Estimated by a model fitted to DFT

Q: What does ML-r2SCAN+rVV10 give for a film of tetragonal V₃B₂(110) on cubic AgBr(100) (remark: this method failed a lab check: work of separation)?
A: The work of separation is 2.42 J/m².

Task: estimate the ML-r2SCAN+rVV10 result for a film of fcc Al(100) on wurtzite CuI(101̄0) (remark: this method failed a lab check: work of separation).
Answer: work of separation 0.8 J/m²

Task: estimate the ML-r2SCAN+rVV10 result for a film of orthorhombic LaRh(010) on cubic Rb₂TeCl₆(110) (remark: this method failed a lab check: work of separation).
Answer: work of separation 1.78 J/m²

Task: estimate the ML-r2SCAN+rVV10 result for a film of cubic NbC(100) on ε-Cu₁₅Si₄(100).
Answer: work of separation 2.31 J/m²

Task: estimate the ML-r2SCAN+rVV10 result for a film of bcc W(111) on fcc Co(100).
Answer: work of separation 5.03 J/m²

Task: estimate the ML-r2SCAN+rVV10 result for a film of cubic CsCl(110) on cubic CaS(100).
Answer: work of separation 0.42 J/m²

Q: What does ML-r2SCAN+rVV10 give for a film of orthorhombic Ag₂GeO₃(001) on tetragonal CaO₂(001)?
A: The work of separation is 0.84 J/m².

Task: estimate the ML-r2SCAN+rVV10 result for P6/mmm TaB2(10-12) on R-3m RbLuSe2(0001) (remark: this method failed a lab check: work of separation).
Answer: work of separation 0.48 J/m²

Q: What does ML-r2SCAN+rVV10 give for a film of monoclinic BiSe₂(101̄) on tetragonal LaOF(101)?
A: The work of separation is 0.52 J/m².

Q: What does ML-r2SCAN+rVV10 give for a film of cubic Pd₃Sn(100) on γ-Bi₂MoO₆(110) (remark: this method failed a lab check: work of separation)?
A: The work of separation is 1.19 J/m².

Task: estimate the ML-r2SCAN+rVV10 result for a film of cubic NaF(100) on PbFCl-type LaSF(101).
Answer: work of separation 0.34 J/m²

Q: What does ML-r2SCAN+rVV10 give for C2/m Nb2Se(001) on R-3c Ni3C(10-14)?
A: The work of separation is 2.5 J/m².

Task: estimate the ML-r2SCAN+rVV10 result for a film of zircon-type TaBO₄(110) on orthorhombic Bi₂TeO₆(110).
Answer: work of separation 1.59 J/m²

Q: What does ML-r2SCAN+rVV10 give for a film of orthorhombic Bi₂TeO₅(100) on mullite-type Bi₂Al₄O₉(100)?
A: The work of separation is 0.22 J/m².

Task: estimate the ML-r2SCAN+rVV10 result for diamond-type C(001) with a Sb(0001) overlayer (remark: this method failed its lab check).
Answer: work of separation 0.6 J/m²

Task: estimate the ML-r2SCAN+rVV10 result for a film of trigonal CaMg₂Bi₂(0001) on cubic Cs₂PbCl₆(111).
Answer: work of separation 1.24 J/m²

Q: What does ML-r2SCAN+rVV10 give for a film of tetragonal TaO₂(110) on monoclinic Ir₄Si₅(001)?
A: The work of separation is 1.99 J/m².

Q: What does ML-r2SCAN+rVV10 give for a film of tetragonal TiH₂(101) on L12 NbIr₃(100)?
A: The work of separation is 4.35 J/m².

Task: estimate the ML-r2SCAN+rVV10 result for a film of orthorhombic PbBr₂(101) on enargite Cu₃AsS₄(110).
Answer: work of separation 0.29 J/m²

Q: What does ML-r2SCAN+rVV10 give for a film of tetragonal Ta₂Ni(211) on tetragonal HfH₂(101)?
A: The work of separation is 3.56 J/m².

Task: estimate the ML-r2SCAN+rVV10 result for a film of cubic Ir(110) on orthorhombic LaInO₃(110) (remark: this method failed a lab check: work of separation).
Answer: work of separation 2 J/m²

Task: estimate the ML-r2SCAN+rVV10 result for Hf-terminated SrHfO₃(101) with a Zr(0001) overlayer (remark: this method failed a lab check: a work of adhesion's change between two substrates).
Answer: work of separation 1.99 J/m²

Q: What does ML-r2SCAN+rVV10 give for a film of cubic Fe(100) on C15 YNi₂(100)?
A: The work of separation is 3.45 J/m².

Task: estimate the ML-r2SCAN+rVV10 result for a film of tetragonal Ba₃In₂O₆(001) on cubic BaSnO₃(110).
Answer: work of separation 0.86 J/m²

Task: estimate the ML-r2SCAN+rVV10 result for a film of orthorhombic Cr₃C₂(100) on L12 ScRh₃(110).
Answer: work of separation 4.95 J/m²

Q: What does ML-r2SCAN+rVV10 give for a film of cubic Fe(100) on orthorhombic Sr₃Sn₂O₇(100) (remark: this method failed a lab check: work of separation)?
A: The work of separation is 0.55 J/m².

Q: What does ML-r2SCAN+rVV10 give for a film of fcc Pb(100) on trigonal La₂O₃(0001) (remark: this method failed a lab check: work of separation)?
A: The work of separation is 0.44 J/m².

Task: estimate the ML-r2SCAN+rVV10 result for a film of cubic TiN(100) on D03 LaMg₃(110).
Answer: work of separation 1.63 J/m²

Task: estimate the ML-r2SCAN+rVV10 result for a film of tetragonal K₂PdCl₄(001) on tetragonal MgH₂(110).
Answer: work of separation 0.07 J/m²

Task: estimate the ML-r2SCAN+rVV10 result for a film of MoSi2-type TaNi₂(001) on pyrite-type PdSb₂(100).
Answer: work of separation 2.84 J/m²

Q: What does ML-r2SCAN+rVV10 give for a film of tetragonal TaP(001) on rhombohedral BaGeF₆(101̄0) (remark: this method failed a lab check: work of separation)?
A: The work of separation is 1.14 J/m².

Q: What does ML-r2SCAN+rVV10 give for a film of orthorhombic PtSi(100) on monoclinic Ir₄Si₅(001)?
A: The work of separation is 3.9 J/m².